Machine-learning estimates for materials that may not exist (not calculations).

* PbNb12Se16 (P-1): ML-r²SCAN+rVV10 predicted band gap 0.00 eV